silicon aluminum yttrium oxide glass (Al/(Si+Al+Y) = 0.25, Y/(Si+Al+Y) = 0.11) | an ML model of a learned potential | dens.: 2.6 g/cm³
TaSiMgON glass (17.1 at.% Ta, 12.3 at.% Si, 6.9 at.% Mg, 42.7 at.% O and 21 at.% N) | an ML model of a learned potential | dens.: 5.6 g/cm³
melt-quenched amorphous (SiO2)0.925(Ta2O5)0.043(Al2O3)0.032 | an ML model of a learned potential | dens.: 2.6 g/cm³
S-Si glass (12 at.% Si, balance S) | an ML model of a learned potential | dens.: 1.9 g/cm³
S-As-Ge glass (24 at.% As and 15 at.% Ge, balance S) | an ML model of a learned potential | dens.: 2.8 g/cm³
amorphous As26Sb23Ge7Te15Se29 | an ML model of a learned potential | dens.: 5.1 g/cm³
amorphous Hf33As14Se53 | an ML model of a learned potential | dens.: 5.4 g/cm³
SiAlScON glass (28.6 at.% Si, 6.2 at.% Al, 3.9 at.% Sc, 39.2 at.% O and 22.1 at.% N) | an ML model of a learned potential | dens.: 2.8 g/cm³
Ge-Te glass (27 at.% Te, balance Ge) | an ML model of a learned potential | dens.: 5.1 g/cm³
tantalum silicon magnesium oxide glass (Si/(Ta+Si+Mg) = 0.41, Mg/(Ta+Si+Mg) = 0.17) | an ML model of a learned potential | dens.: 4.7 g/cm³
silicon magnesium tantalum oxide glass (Mg/(Si+Mg+Ta) = 0.28, Ta/(Si+Mg+Ta) = 0.15) | an ML model of a learned potential | dens.: 3.4 g/cm³
silicon strontium yttrium oxide glass (Si0.83Sr0.1Y0.07O1.865) | an ML model of a learned potential | dens.: 2.6 g/cm³